Surrogate-model predictions

beta-gallia, (Be_Ga–Feᵢ) defect complex / ML-predicted hybrid DFT (HSE06) / binding energy of the complex ((Be_Ga–Feᵢ)× from Be_Ga′ + Feᵢ•, energy released on pairing): 0.97 eV
CaF2 [Fm-3m], Si on Ca's site next to Sn on Ca's site / ML-predicted hybrid DFT (HSE06) / binding energy of the complex (EF = Ev + Eg/2, energy released on pairing): -0.05 eV
GaAs (gallium monoarsenide), (Re_Ga–Te_As) defect complex / estimated hybrid DFT (HSE06) / binding energy of the complex ((Re_Ga–Te_As)• from Re_Ga× + Te_As•, energy released on pairing): 0.3 eV
alpha-aluminium oxide, (K_Al–Zr_Al) defect complex / ML-predicted hybrid DFT (HSE06) / binding energy of the complex ((K_Al–Zr_Al)′′′ from K_Al′′ + Zr_Al′, energy released on pairing): -0.26 eV
α-quartz silicon(IV) oxide [No. 154], (Ga_Si–Feᵢ) defect complex / ML-predicted hybrid DFT (HSE06) / binding energy of the complex (EF = Ev + Eg/2, energy released on pairing): 1.48 eV
zinc-blende CdTe [F-43m], P on Te's site next to interstitial Fe / surrogate hybrid DFT (HSE06) / binding energy of the complex ((P_Te–Feᵢ)• from P_Te′ + Feᵢ••, energy released on pairing): 1.06 eV
rhombohedral lanthanum aluminum oxide, (Ca_Al–Ga_La) defect complex / ML-hybrid DFT (HSE06) / binding energy of the complex (neutral defects, energy released on pairing): 0.95 eV
4H-carborundum, (As_Si–S_Si) defect complex / ML-estimated hybrid DFT (HSE06) / binding energy of the complex ((As_Si–S_Si)•• from As_Si• + S_Si•, energy released on pairing): -0.28 eV
AlN (aluminium nitride), (Li_Al–Mo_Al) defect complex / estimated hybrid DFT (HSE06) / binding energy of the complex ((Li_Al–Mo_Al)•• from Li_Al× + Mo_Al••, energy released on pairing): 1.56 eV
monoclinic hafnium dioxide, hafnium vacancy next to a vanadium interstitial defect / ML-predicted hybrid DFT (HSE06) / binding energy of the complex ((V_Hf–vanadiumᵢ)′′′ from V_Hf′′′′ + vanadiumᵢ•, energy released on pairing): 3.17 eV
monoclinic HfZrO₄ (hafnium zirconate) [No. 7], (Ba_Zr–Cd_Zr) defect complex, modeled as an ordered alloy / ML-estimated hybrid DFT (HSE06) / binding energy of the complex ((Ba_Zr–Cd_Zr)• from Ba_Zr• + Cd_Zr×, energy released on pairing): 0.95 eV
AlAs (aluminium arsenide), (Te_As–Crᵢ) defect complex / estimated hybrid DFT (HSE06) / binding energy of the complex ((Te_As–Crᵢ)• from Te_As• + Crᵢ×, energy released on pairing): 0.22 eV